All values below are estimates from a machine-learned model of what the named method would give, not calculations or measurements. Some random noise has been added.

For a defect pair of interstitial Fe and interstitial Mn in Si2N2O (Cmc2_1), we find the estimated DFT-HSE06 binding energy (positive if they attract) (between neutral defects) to be about 2.1 eV.
We consider interstitial Fe next to interstitial Mn in rutile TiO2 (P42/mnm), for which the estimated DFT-HSE06 binding energy (positive if they attract) (between neutral defects) is 0.12 eV.
Applied to a vacancy on the In sublattice adjacent to In-site As (V_{In}–As_{In}) in ZB InP, estimated DFT-HSE06 gives the binding energy (positive if they attract) (between neutral defects) as about 1.8 eV.
The short answer is that the estimated DFT-HSE06 binding energy (positive if they attract) (between neutral defects) for a complex of a Cd-on-W substitution and interstitial S in 2H-WS₂ (#194) is 0.6 eV.
We consider a chlorine–bromine defect pair (Cl_O–Br_O) in MgO (Fm-3m, No. 225), for which the estimated DFT-HSE06 binding energy (positive if they attract) (between neutral defects) is -0.27 eV.
Note on the F(O)-Al(i) complex in anatase titanium dioxide (#141): binding energy of the complex (neutral pair from neutral constituents, energy released on pairing) with estimated DFT-HSE06 is about -0.40 eV.
For Se on O's site next to Te on O's site in monoclinic HfO2 (P21/c), the binding energy (positive if they attract) (between neutral defects) at the estimated DFT-HSE06 level of theory is about 0.9 eV.
If you need the pairing energy for neutral defects (energy released on pairing) for the Ca-Sc pair (Ca_C–Sc_i) in carbon (Fd-3m, No. 227), estimated DFT-HSE06 gives 8.02 eV.
The E<sub>bind</sub> (neutral pair from neutral constituents, positive = bound) that estimated DFT-HSE06 assigns to a defect pair of a phosphorus substitutional on tungsten and a phosphorus substitutional on sulfur (P<sub>W</sub>–P<sub>S</sub>) in tungstenite (tungsten disulfide) (#194) is about 0.72 eV.
The estimated DFT-HSE06 prediction for the binding energy (cost of moving the two defects far apart, all species neutral) of the C_Se substitutional defect with a single sulfur atom replacing Se as its nearest neighbour in 1L-WSe$_{2}$ is 0.5 eV.
System: a nearest-neighbor Cd_{Al}–Nb_{i} pair in corundum (alumina); functional: estimated DFT-HSE06; association energy (neutral defects, positive if bound): 6.8 eV.
Entry for P incorporated on the Zr sublattice next to Bi incorporated on the O sublattice (P_Zr–Bi_O) in baddeleyite (zirconium oxide): estimated DFT-HSE06 binding energy E_b for neutral pair from neutral constituents (positive = bound) = 4.6 eV.
